These calculated values have been blurred a little, so none is exact.

According to approximate HSE, the binding energy (positive = bound) for neutral pair from neutral constituents for Ge at the Zr position next to Y at the Zr position in baddeleyite (ZrO2) equals 1.45 eV.
If you need the binding energy (positive = bound) for neutral pair from neutral constituents for Zn on Ga's site next to interstitial Ga in wurtzite GaN (P63mc) (remark: Zn_Ga–Ga_i(0) has rearranged away from the named sites), approximate HSE gives 3.8 eV.
We consider a substitutional Bi atom next to a substitutional S atom in diamond-cubic Ge (Fd-3m, #227) (remark: a level of Bi_Ge–S_Ge(0) may be missing), for which the approximate HSE binding energy (positive = bound) for neutral pair from neutral constituents is 1.32 eV.
The binding energy (positive = bound) for neutral pair from neutral constituents that approximate HSE assigns to F at the O position next to Ti at the Ga position in beta-Ga2O3 (C2/m, #12) is -0.22 eV.
The approximate HSE number for the binding energy (positive = bound) for neutral pair from neutral constituents of an interstitial H atom next to an interstitial O atom in diamond-cubic Ge (Fd-3m, #227) is about 0.95 eV.
For the binding energy (positive = bound) for neutral pair from neutral constituents of B at the Be position next to an interstitial H atom in wurtzite BeO (P6_3mc, #186), approximate HSE yields 4.6 eV.
Q: What is the approximate HSE binding energy (positive = bound) for neutral pair from neutral constituents for Si at the Ge position next to Si at the Ge position in quartz-type GeO2? A: -0.03 eV.
The approximate HSE result for the binding energy (positive = bound) for neutral pair from neutral constituents of a substitutional N atom next to a substitutional Sn atom in c-Si is 0.5 eV.
The short answer is that the approximate HSE binding energy (positive = bound) for neutral pair from neutral constituents for Ga on Al's site next to Sc on Al's site in wurtzite AlN (P63mc) is 0.22 eV.
With the approximate HSE functional, the binding energy (positive = bound) for neutral pair from neutral constituents for an interstitial H atom next to an interstitial H atom in quartz-type GeO2 works out to about 2.16 eV.
For the binding energy (positive = bound) for neutral pair from neutral constituents for La at the Zr position next to the O vacancy in tetragonal ZrSiO4 (I4_1/amd, #141), the approximate HSE value is 3.68 eV.
For the binding energy (positive = bound) for neutral pair from neutral constituents of C on S's site next to interstitial H in 2H-MoS2 (P63/mmc), approximate HSE yields 3.00 eV.
Property: binding energy (positive = bound) for neutral pair from neutral constituents; system: P at the Si position next to Sb at the Si position in zincblende SiGe (F-43m, #216, ordered alloy) (remark: P_Si(+1) can rearrange into a lower defect); approximate HSE value: -0.5 eV.
As for B at the Al position next to a N interstitial in wurtzite AlN, the binding energy (positive = bound) for neutral pair from neutral constituents with approximate HSE comes out at about 1.5 eV.
System: Ca at the Al position next to Ga at the Al position in w-AlN; functional: approximate HSE; binding energy (positive = bound) for neutral pair from neutral constituents: about -0.26 eV.
The binding energy (positive = bound) for neutral pair from neutral constituents that approximate HSE assigns to Cu at the Ga position next to an interstitial Li atom in zincblende GaAs (F-43m, #216) is about 1.7 eV.
The predicted binding energy (positive = bound) for neutral pair from neutral constituents for La at the Hf position next to Ta at the Hf position in m-HfO2, using approximate HSE, is about 4.42 eV.
